{"compound": "Mg2Rh5AgB2", "space_group": "P4/mbm", "method": "ML-r²SCAN", "plasma frequency [eV]": 4.44}
{"compound": "Y2Ni4SnAs3", "space_group": "P-4m2, No. 115", "method": "ML-r²SCAN", "plasma frequency [eV]": 3.87}
{"compound": "Y2Pt3Ga5", "space_group": "Cmc2_1, No. 36", "method": "ML-r²SCAN", "plasma frequency [eV]": 3.60}
{"compound": "Sc5Ir2Au", "space_group": "I4/mcm, No. 140", "method": "ML-r²SCAN", "plasma frequency [eV]": 2.12}
{"compound": "Mg2Co3Cu3Ru4", "space_group": "I-4, No. 82", "method": "ML-r²SCAN", "plasma frequency [eV]": 2.78}
{"compound": "BaLi2Eu3CrSe7", "space_group": "P-1, No. 2", "method": "ML-r2SCAN+rVV10", "plasma frequency [eV]": 0.41}
{"compound": "Ba2OAg", "space_group": "P2_1/m, No. 11", "method": "ML-r²SCAN", "plasma frequency [eV]": 2.49}
{"compound": "Ta2CSe2", "space_group": "P-3m1, No. 164", "method": "ML-r2SCAN, from the Fermi surface", "mean plasma frequency [eV]": 3.40}
{"compound": "Mg4Sc5Zn2In2Cu2Au8", "space_group": "P1, No. 1", "method": "ML-r²SCAN", "plasma frequency [eV]": 3.90}
{"compound": "CsPd2P2", "space_group": "C2/c", "method": "ML-r2SCAN, from the Fermi surface", "mean plasma frequency [eV]": 3.17}
{"compound": "V2MnSi6", "space_group": "P-31m, No. 162", "method": "ML-r²SCAN", "plasma frequency [eV]": 2.12}
{"compound": "V3Zn", "space_group": "Cmmm", "method": "ML-r²SCAN", "plasma frequency [eV]": 4.01}
{"compound": "TiAl2", "space_group": "Immm, No. 71", "method": "ML-r²SCAN", "plasma frequency [eV]": 3.53}
{"compound": "Pd2ZrAl", "space_group": "P6_3/mmc, No. 194", "method": "ML-r²SCAN", "plasma frequency [eV]": 4.47}
{"compound": "LaB12", "space_group": "Fm-3m", "method": "ML-r²SCAN", "plasma frequency [eV]": 4.93}
{"compound": "LaCo4B4", "space_group": "P4_2/n, No. 86", "method": "ML-r²SCAN", "plasma frequency [eV]": 1.70}
{"compound": "SmRu2B2", "space_group": "Fddd, No. 70", "method": "ML-r²SCAN", "plasma frequency [eV]": 2.89}
{"compound": "La5Pd2Ga", "space_group": "I4/mcm, No. 140", "method": "ML-r²SCAN", "plasma frequency [eV]": 2.16}
{"compound": "Cr5Si", "space_group": "Cmmm, No. 65", "method": "ML-r2SCAN, from the Fermi surface", "mean plasma frequency [eV]": 2.37}
{"compound": "Ir5PtTe6", "space_group": "Cmmm, No. 65", "method": "ML-r²SCAN", "plasma frequency [eV]": 3.55}
{"compound": "SrCoSi", "space_group": "P4/nmm, No. 129", "method": "ML-r²SCAN", "unscreened plasma frequency ωp from the r²SCAN functional [eV]": 3.21}
{"compound": "Ir4AgRh5", "space_group": "P4/mmm, No. 123", "method": "ML-r²SCAN", "plasma frequency [eV]": 6.61}
{"compound": "ZnTa5Mn4", "space_group": "I4/mmm, No. 139", "method": "ML-r²SCAN", "plasma frequency [eV]": 3.28}
{"compound": "Cu4Ni3Pd", "space_group": "Pmmm, No. 47", "method": "ML-r²SCAN", "plasma frequency [eV]": 5.28}